| Crystal | Symmetry | System | Method | E_vac − EF [eV] |
|---|---|---|---|---|
| Re2BeB3 | P3m1 | (0001) surface | ML-r2SCAN | 4.47 |